These calculated values have been blurred a little, so none is exact

When a manganese–vacancy defect pair (MnGa–VN) in hexagonal GaN is calculated with approximate HSE06, the (+3/+2) CTL above the VBM is 0.46 eV. We ran approximate HSE06 on an arsenic–hydrogen defect pair (As(Si)–H(i)) in low quartz (SiO2) (remark: As_Si–H_i(+2) is lower with its parts further apart) and found that its (+2/0) CTL above the VBM is 1.76 eV. We ran approximate HSE06 on sulfur-site nitrogen (NS) in 2H-MoS2 (P6_3/mmc) and found that its (0/-1) CTL above the VBM is 0.06 eV. When an aluminum–boron defect pair (AlSi–BSi) in hafnon (HfSiO4) is calculated with approximate HSE06 (remark: Al_Si–B_Si can rearrange into a lower defect), the (0/-1) CTL above the VBM is 1.4 eV. We ran approximate HSE06 on a vacancy (VSi) in diamond cubic Si and found that its (+1/0) CTL above the VBM is -0.01 eV. We ran approximate HSE06 on N on O's site next to Si on Al's site in α-Al2O3 (R-3c) and found that its (+2/+1) CTL above the VBM is 0.56 eV. We ran approximate HSE06 on a boron–fluorine defect pair (B(Si)–F(i)) in 4H-SiC (remark: B_Si–F_i can rearrange into a lower defect; at or just beyond a band edge in HSE06) and found that its (+1/0) CTL above the VBM is -0.07 eV. We ran approximate HSE06 on La on Zr's site next to N on O's site in monoclinic ZrO2 (P21/c) and found that its (+1/0) CTL above the VBM is 1.86 eV. We ran approximate HSE06 on a nitrogen–oxygen defect pair (NO–ON) in orthorhombic Si2N2O (Cmc2_1) and found that its (0/-2) CTL above the VBM is 5.29 eV. We ran approximate HSE06 on a scandium–tantalum defect pair (ScHf–TaHf) in baddeleyite-type HfO2 and found that its (0/-1) CTL above the VBM is 5.25 eV. We ran approximate HSE06 on a calcium–chlorine defect pair (CaGa–ClO) in beta-Ga2O3 (C2/m) and found that its (+2/+1) CTL above the VBM is 0.63 eV. When a lanthanum–tungsten defect pair (LaHf–WHf) in monoclinic ordered Hf0.5Zr0.5O2 (Pc) (ordered alloy structure) is calculated with approximate HSE06 (remark: some electrons of La_Hf–W_Hf(-4) may be the host's own), the (-2/-4) CTL above the VBM is 5.36 eV. When Ga on Sn's site next to N on O's site in rutile SnO2 (P42/mnm) is calculated with approximate HSE06 (remark: Ga_Sn–N_O(+4) may not be converged; Ga_Sn–N_O(+3) has rearranged away from the named sites), the (+4/+3) CTL above the VBM is 1.56 eV. When Mo on In's site next to Zn on In's site in bixbyite In2O3 (Ia-3) is calculated with approximate HSE06 (remark: at or just beyond a band edge in HSE06), the (+1/0) CTL above the VBM is 2.59 eV. When a nitrogen–vacancy defect pair (NO–VO) in rhombohedral AlLaO3 (R-3c) is calculated with approximate HSE06, the (+2/+1) CTL above the VBM is 1.96 eV. When a boron–vacancy defect pair (BBe–VBe) in wurtzite BeO (P6_3mc) is calculated with approximate HSE06 (remark: some electrons of B_Be–v_Be(-5) may be the host's own; B_Be–v_Be(-5) may not be converged), the (-3/-5) CTL above the VBM is 9.06 eV. We ran approximate HSE06 on a silicon–vacancy defect pair (SiIn–VIn) in zincblende InP (remark: Si_In–v_In can rearrange into a lower defect) and found that its (-1/-2) CTL above the VBM is 0.47 eV. When a phosphorus–phosphorus defect pair (PSe–PSe) in 2H-WSe2 is calculated with approximate HSE06 (remark: P_Se–P_Se(0) has its parts in two layers; P_Se–P_Se(-1) has its parts in two layers), the (0/-1) CTL above the VBM is -0.11 eV. When a magnesium–hydrogen defect pair (Mg(C)–H(i)) in diamond (C) is calculated with approximate HSE06, the (+1/0) CTL above the VBM is 0.87 eV. We ran approximate HSE06 on a carbon–oxygen defect pair (CN–ON) in hexagonal BN and found that its (+1/0) CTL above the VBM is 1.64 eV. We ran approximate HSE06 on an aluminum–nitrogen defect pair (AlSc–NO) in cubic Sc2O3 (Ia-3) and found that its (+2/0) CTL above the VBM is 2.66 eV. When the aluminum vacancy (VAl) in 2H-AlN is calculated with approximate HSE06 (remark: v_Al can rearrange into a lower defect), the (-1/-2) CTL above the VBM is 2.37 eV. We ran approximate HSE06 on the germanium vacancy (VGe) in zincblende Si0.5Ge0.5 (ordered alloy structure) (remark: v_Ge(-2) can rearrange into a lower defect; v_Ge(-3) can rearrange into a lower defect) and found that its (-2/-3) CTL above the VBM is 1.04 eV. We ran approximate HSE06 on an oxygen–hydrogen defect pair (O(S)–H(i)) in 2H-WS2 and found that its (+1/0) CTL above the VBM is 1.68 eV.